At the ML-r²SCAN+rVV10 level, a-S67As33 (remark: a learned potential made the glass) shows a mass density of 2.9 g/cc.

At the ML-r²SCAN+rVV10 level, a-Al0.59Si0.3Y0.07B0.04O0.57N0.72 (remark: a learned potential made the glass) shows a mass density of 3.2 g/cc.

At the ML-r²SCAN+rVV10 level, a-GeO2-TiO2-TeO2-HfO2 (molar ratio 57:18:14:11) (remark: a learned potential made the glass) shows a mass density of 4.7 g/cc.

At the ML-r2SCAN level, Fe80Co11P9 metallic glass (remark: a learned potential made the glass) shows a mass density of 7.5 g/cc.

According to ML-r²SCAN+rVV10, a-TiO2-SnO2 (molar ratio 68:32) (remark: a learned potential made the glass) has a mass density of 4.8 g/cc.

According to ML-r²SCAN+rVV10, a-Al2O3-HfO2-B2O3 (molar ratio 59.8:29.1:11.1) (remark: a learned potential made the glass) has a mass density of 4.4 g/cc.

According to ML-r²SCAN+rVV10, a-Te30Se28Ge21Sb21 (remark: a learned potential made the glass) has a mass density of 5.3 g/cc.

At the ML-r2SCAN level, amorphous Zr85Ti15 (remark: a learned potential made the glass) shows a mass density of 6.3 g/cc.

At the ML-r²SCAN+rVV10 level, amorphous Si89La11 oxynitride with 50% N (remark: a learned potential made the glass) shows a mass density of 3.3 g/cc.

At the ML-r²SCAN+rVV10 level, a-ZrO2-HfO2-La2O3 (molar ratio 55.1:36.8:8.1) (remark: a learned potential made the glass) shows a mass density of 6.9 g/cc.

At the ML-r²SCAN+rVV10 level, a-Al0.61Sr0.24Hf0.15O0.95N0.33 (remark: a learned potential made the glass) shows a mass density of 4.6 g/cc.

At the ML-r²SCAN+rVV10 level, a-SnO2-ZnO-In2O3-SiO2 (molar ratio 41.1:31.1:11.1:16.7) (remark: a learned potential made the glass) shows a mass density of 5.8 g/cc.

At the ML-r2SCAN level, Fe80B13Ta7 metallic glass (remark: a learned potential made the glass) shows a mass density of 8.5 g/cc.

At the ML-r²SCAN+rVV10 level, a-Ta0.84Al0.16O0.94N0.94 (remark: a learned potential made the glass) shows a mass density of 8.4 g/cc.

At the ML-r²SCAN+rVV10 level, a-Zr0.45W0.26Hf0.19Sr0.1O1.27N0.6 (remark: a learned potential made the glass) shows a mass density of 6.8 g/cc.

At the ML-r²SCAN+rVV10 level, a-SiO2-ZrO2-Sc2O3 (molar ratio 69.2:22.7:8.1) (remark: a learned potential made the glass) shows a mass density of 3.1 g/cc.